Machine-learning estimates, not calculations

| Formula | Symmetry | System | Theory | Remark | Result |
|---|---|---|---|---|---|
| wurtzite gallium mononitride | - | complex formed by beryllium in an interstitial position and sulfur replacing nitrogen | surrogate hybrid DFT (HSE06) | shallow levels aren't counted | (3+/1+) charge transition level below the CBM 0.38 eV |
| alpha-aluminum(III) oxide | No. 167 | complex formed by sodium replacing aluminum and lanthanum replacing aluminum | ML-estimated hybrid DFT (HSE06) | shallow levels aren't counted | (1−/2−) charge transition level below the CBM 6.13 eV |
| 4H-carborundum | - | complex formed by a carbon self-interstitial and titanium replacing silicon | ML-estimated hybrid DFT (HSE06) | shallow levels aren't counted | donor ionization energy (1+/0) 1.78 eV |
| beta-gallium sesquioxide | - | complex formed by titanium replacing gallium and manganese replacing gallium | surrogate hybrid DFT (HSE06) | shallow levels aren't counted | donor ionization energy (1+/0) 1.86 eV |
| ferroelectric orthorhombic hafnium(IV) oxide | - | complex formed by tungsten replacing hafnium and titanium replacing hafnium | ML-hybrid DFT (HSE06) | shallow levels aren't counted | (4−/5−) charge transition level below the CBM 0.48 eV |
| 2H-tungsten(IV) selenide | - | complex formed by fluorine in an interstitial position and hafnium replacing tungsten | ML-estimated hybrid DFT (HSE06) | shallow levels aren't counted | (0/1−) charge transition level below the CBM 1.38 eV |